None of the values below was calculated or measured; each is a machine-learned estimate of what the named method would yield. Some random noise has been added.

Turning to a single Sr atom replacing Ge in the first coordination shell of F occupying one O site in GeO2 (P42/mnm), the ML-HSE06 association energy (energy released on pairing, with all species neutral) amounts to about 4.1 eV.
If ML-HSE06 is used for the Sn-on-Zr substitution and P on the O sublattice on neighbouring sites in zircon, ZrSiO4 (remark: all defects neutral), the resulting defect-defect binding energy is about 0.60 eV.
For a system consisting of rhombohedral LaAlO3 containing a vacancy left by a missing Al atom and substitutional Ta on the Al site as nearest neighbours, the ML-HSE06 pair binding energy (neutral charge states, negative if unbound) is 5.0 eV.
Estimated pair binding energy for the 1NN complex of Bi substituting for Sn with one Ru atom in an interstitial position in litharge-type SnO (remark: all defects neutral) (ML-HSE06): 0.73 eV.
Next is the Ge_Ti substitutional defect adjacent to the Mo_i defect in TiO2 (I41/amd), where ML-HSE06 puts the defect-pair binding energy (all species neutral, positive for attraction) at about 0.28 eV.
The entry for an extra Zr atom between lattice sites adjacent to the Cd-on-B substitution in BN (F-43m) records the ML-HSE06 defect-pair binding energy (all species neutral, positive for attraction) as about 3.65 eV.
What does ML-HSE06 give for the pair binding energy (energy of the isolated neutral defects minus that of the neutral pair) of ZnS (F-43m) containing one La atom in place of a host Zn atom and Au substituting for Zn as nearest neighbours? 3.43 eV.
We consider the nearest-neighbour pair of an adsorbed Na atom and one Ag atom adsorbed on the sheet in monolayer MoS2, for which the ML-HSE06 pair dissociation energy (energy needed to split the neutral pair into isolated neutral defects) is about 1.1 eV.
Here the binding energy (energy released when two neutral defects form a neutral pair) for a complex of the Mn_Si substitutional defect and an interstitial Pd atom at nearest-neighbour separation in HfSiO4 is given by ML-HSE06 as 5.2 eV.
For the association energy (energy released on pairing, with all species neutral) for one Ba atom in place of a host Zn atom immediately neighbouring one Zr atom in place of a host Zn atom in zinc-blende ZnS, the ML-HSE06 value is about 0.8 eV.
